Estimated by a model fitted to DFT

ML-estimated r2SCAN+rVV10 run on cubic niobium nitride (100) covered by orthorhombic Zr3AlN(001) finished: work per unit area to separate the interface into two free surfaces = 2.75 J/m^2
ML-estimated r2SCAN+rVV10 run on rhombohedral RbHoS2(0001) covered by cubic PtSn2(111) (remark: this method failed a lab check: work of separation) finished: work per unit area to separate the interface into two free surfaces = 0.33 J/m^2
ML-estimated r2SCAN+rVV10 run on hexagonal tungsten disulfide (0001) covered by L12 trinickel silicide (111) (remark: this method failed a lab check: work of separation) finished: work per unit area to separate the interface into two free surfaces = 0.9 J/m^2
ML-estimated r2SCAN+rVV10 run on monoclinic Ba2ZnO3(001) covered by tetragonal cobalt distannide (110) (remark: this method failed a lab check: work of separation) finished: work per unit area to separate the interface into two free surfaces = 0.96 J/m^2
ML-estimated r2SCAN+rVV10 run on P63/mmc InGaO3(0001) on F-43m GaN(110) finished: work per unit area to separate the interface into two free surfaces = 2.02 J/m^2
ML-estimated r2SCAN+rVV10 run on orthorhombic LiC(101) covered by tetragonal copper aluminum disulfide (110) finished: work per unit area to separate the interface into two free surfaces = 0.71 J/m^2
ML-estimated r2SCAN+rVV10 run on cubic aluminum arsenide (110) covered by cubic BaMoO3(110) (remark: this method failed a lab check: work of separation) finished: work per unit area to separate the interface into two free surfaces = 1.68 J/m^2
ML-estimated r2SCAN+rVV10 run on thallium(0001)/rutile-type silica(110) interface (remark: this method failed a lab check: a work of adhesion's change between two substrates) finished: reversible work per unit area to separate the interface into two free surfaces = 0.63 J/m^2
ML-estimated r2SCAN+rVV10 run on P6222 NbSi2(0001) on P63mc MoN(10-10) finished: work per unit area to separate the interface into two free surfaces = 3.29 J/m^2
ML-estimated r2SCAN+rVV10 run on ruthenium aluminide (110)/nickel disilicide (110) interface (remark: this method has passed no lab check, and failed one on pairs that react) finished: reversible work per unit area to separate the interface into two free surfaces = 4.12 J/m^2
ML-estimated r2SCAN+rVV10 run on Pm-3m LaMg(100) on P4mm BaTiO3(110) (remark: this method failed a lab check: work of separation) finished: work per unit area to separate the interface into two free surfaces = 1.82 J/m^2
ML-estimated r2SCAN+rVV10 run on Pm-3n Cr3Si(100) on P63/mmc Ho(10-10) finished: work per unit area to separate the interface into two free surfaces = 3.57 J/m^2
ML-estimated r2SCAN+rVV10 run on hexagonal molybdenum mononitride (10-11) covered by tetragonal iron platinum (100) finished: work per unit area to separate the interface into two free surfaces = 3.43 J/m^2
ML-estimated r2SCAN+rVV10 run on tetragonal tin monoxide (001) covered by orthorhombic BaPd(111) (remark: this method failed a lab check: work of separation) finished: work per unit area to separate the interface into two free surfaces = 0.76 J/m^2
ML-estimated r2SCAN+rVV10 run on potassium(110)/strontium molybdate(IV) (110) interface (remark: this method has passed no lab check, and failed one on pairs that react) finished: reversible work per unit area to separate the interface into two free surfaces = 0.64 J/m^2
ML-estimated r2SCAN+rVV10 run on fcc cobalt(100) covered by rock-salt indium monotelluride (110) finished: work per unit area to separate the interface into two free surfaces = 2.06 J/m^2
ML-estimated r2SCAN+rVV10 run on trigonal SrMg2Bi2(10-11) covered by cubic TmAu(110) (remark: this method failed a lab check: work of separation) finished: work per unit area to separate the interface into two free surfaces = 1.17 J/m^2
ML-estimated r2SCAN+rVV10 run on orthorhombic barium magnesium fluoride (010) covered by hexagonal niobium diselenide (0001) (remark: this method failed a lab check: work of separation) finished: work per unit area to separate the interface into two free surfaces = 0.28 J/m^2
ML-estimated r2SCAN+rVV10 run on wurtzite-stannite copper zinc silicon sulfide (010) covered by orthorhombic vanadium monoboride (010) (remark: this method failed a lab check: work of separation) finished: work per unit area to separate the interface into two free surfaces = 2.02 J/m^2
ML-estimated r2SCAN+rVV10 run on PuBr3-type dysprosium chloride (001) covered by cubic platinum diphosphide (100) finished: work per unit area to separate the interface into two free surfaces = 0.39 J/m^2
ML-estimated r2SCAN+rVV10 run on body-centered tetragonal indium(110) covered by rock-salt terbium arsenide (100) finished: work per unit area to separate the interface into two free surfaces = 0.84 J/m^2
ML-estimated r2SCAN+rVV10 run on cubic YPd3(111) covered by α-Al(100) finished: work per unit area to separate the interface into two free surfaces = 3.17 J/m^2
ML-estimated r2SCAN+rVV10 run on hexagonal lead iodide (0001) covered by cubic strontium titanate (100) finished: work per unit area to separate the interface into two free surfaces = 0.32 J/m^2
ML-estimated r2SCAN+rVV10 run on α-Al(110) covered by tetragonal iron platinum (100) finished: work per unit area to separate the interface into two free surfaces = 4.54 J/m^2
ML-estimated r2SCAN+rVV10 run on tetragonal V8N(110) covered by cubic scandium antimonide (100) finished: work per unit area to separate the interface into two free surfaces = 2.92 J/m^2
ML-estimated r2SCAN+rVV10 run on cubic SiGe(110) covered by L21 Co2FeAl(110) (remark: this method failed a lab check: work of separation) finished: work per unit area to separate the interface into two free surfaces = 3.19 J/m^2
ML-estimated r2SCAN+rVV10 run on hexagonal indium nitride (11-20) covered by orthorhombic CaAg(001) (remark: this method failed a lab check: work of separation) finished: work per unit area to separate the interface into two free surfaces = 1.73 J/m^2
ML-estimated r2SCAN+rVV10 run on CsCl-type LiTl(100) covered by tetragonal TiAlN2(001) [rock salt (100)] finished: work per unit area to separate the interface into two free surfaces = 1.32 J/m^2
ML-estimated r2SCAN+rVV10 run on aluminum(001)/barium oxide (001) interface (remark: this method failed a lab check: a work of adhesion's change between two substrates) finished: reversible work per unit area to separate the interface into two free surfaces = 1.07 J/m^2
ML-estimated r2SCAN+rVV10 run on fcc gold(110) covered by α-Pt2Si(112) finished: work per unit area to separate the interface into two free surfaces = 2.87 J/m^2
ML-estimated r2SCAN+rVV10 run on tetragonal zirconia(001) covered by tetragonal iron platinum (001) (remark: this method failed a lab check: work of separation) finished: work per unit area to separate the interface into two free surfaces = 1.97 J/m^2
ML-estimated r2SCAN+rVV10 run on Pm-3m ZrIr3(111) on Pmn21 WTe2(001) finished: work per unit area to separate the interface into two free surfaces = 1.49 J/m^2